# Neural-network predictions for materials that may not exist (not simulated directly)

Task: estimate the ML-r2SCAN+rVV10 result for BiRh2(0001) surface (P63/mmc, #194).
Answer: E_vac − E_F 4.26 eV